Estimates from a network trained on simulations (not first-principles results)

* Hf16Al6Si2Ni (P63/mcm), neutral Al vacancy, Al-rich: ML-DFT-r2SCAN formation energy E$_{f}$ 3.23 eV
* monoclinic Y$_{2}$NiGa$_{3}$ (#8): ML-DFT-r2SCAN K$_{0}$ 89 GPa